Surrogate-model predictions.

* amorphous As35Si15S50: ML-r2SCAN (remark: a learned potential made the glass) total dielectric constant (electronic + ionic) 7.37
* a-Al0.63Si0.37O1.56N0.08: ML-r2SCAN (remark: a learned potential made the glass) total dielectric constant (electronic + ionic) 6.86
* amorphous Ge50In3Se29Te18: ML-r2SCAN (remark: a learned potential made the glass) total dielectric constant (electronic + ionic) 26.3
* a-Nb63Si11N12H14 (at.%, ρ = 2.386 g/cm³): ML-r2SCAN (remark: a learned potential made the glass) total dielectric constant (electronic + ionic) 17.1
* a-Ga2O3–Al2O3–MgO (43.1 mol% Ga2O3, 29.3 mol% Al2O3, 27.6 mol% MgO): ML-r2SCAN (remark: a learned potential made the glass) total dielectric constant (electronic + ionic) 10.1
* amorphous Si57Al33B10 oxide: ML-r2SCAN (remark: a learned potential made the glass) total dielectric constant (electronic + ionic) 4.71
* a-Zr0.5Si0.39Y0.11O0.8N0.77: ML-r2SCAN (remark: a learned potential made the glass) total dielectric constant (electronic + ionic) 18.9
* a-SnO2–Ga2O3–ZrO2 (40.7 mol% SnO2, 19.8 mol% Ga2O3, 39.5 mol% ZrO2): ML-r2SCAN (remark: a learned potential made the glass) total dielectric constant (electronic + ionic) 15.9
* a-HfO2–TiO2–Ta2O5–GeO2 (37.1 mol% HfO2, 27 mol% TiO2, 12.4 mol% Ta2O5, 23.6 mol% GeO2): ML-r2SCAN (remark: a learned potential made the glass) total dielectric constant (electronic + ionic) 16.7
* amorphous Nb40Hf33Ti27 oxide: ML-r2SCAN (remark: a learned potential made the glass) total dielectric constant (electronic + ionic) 22.7
* a-Al2O3–Na2O–GeO2–TiO2 (46 mol% Al2O3, 15.3 mol% Na2O, 29 mol% GeO2, 9.7 mol% TiO2): ML-r2SCAN (remark: a learned potential made the glass) total dielectric constant (electronic + ionic) 8.4
* amorphous Sb5Si4Se91: ML-r2SCAN (remark: a learned potential made the glass) total dielectric constant (electronic + ionic) 9.2
* a-Al2O3–PbO (75.4 mol% Al2O3, 24.6 mol% PbO): ML-r2SCAN (remark: a learned potential made the glass) total dielectric constant (electronic + ionic) 10.1
* a-Ge14Te43S43 (at.%): ML-r2SCAN (remark: a learned potential made the glass) total dielectric constant (electronic + ionic) 16.0
* a-As3Sb53Te6Se38 (at.%): ML-r2SCAN (remark: a learned potential made the glass) total dielectric constant (electronic + ionic) 36.7
* a-As29P33Te38 (at.%): ML-r2SCAN (remark: a learned potential made the glass) total dielectric constant (electronic + ionic) 24.2